These calculated values have been blurred a little, so none is exact

When the Ga–La complex (GaZr–LaZr) in m-zirconium(IV) oxide is calculated with approximate HSE06 (remark: the host may rearrange around Ga_Zr–La_Zr(+1); a lower state of Ga_Zr–La_Zr(+1) may be missing; the host may rearrange around Ga_Zr(+2); the host may rearrange around La_Zr(+2)), the binding energy (positive if they attract) (Fermi level at the host's own trapped hole's level) is 1.59 eV.
When the N–vacancy complex (NO–VO) in hexagonal lanthanum sesquioxide is calculated with approximate HSE06 (remark: a level of N_O–v_O may be missing), the binding energy (positive if they attract) (N_O(0) + v_O(+2) → N_O–v_O(+2)) is 0.29 eV.
When the N–Sn complex (NSi–SnSi) in c-elemental silicon is calculated with approximate HSE06, the binding energy (positive if they attract) (N_Si(+1) + Sn_Si(0) → N_Si–Sn_Si(+1)) is 0.63 eV.
When the F–W complex (FO–WHf) in hafnium zirconate in Pc, no. 7 (an ordered alloy) is calculated with approximate HSE06, the binding energy (positive if they attract) (F_O(+1) + W_Hf(+1) → F_O–W_Hf(+2)) is -0.62 eV.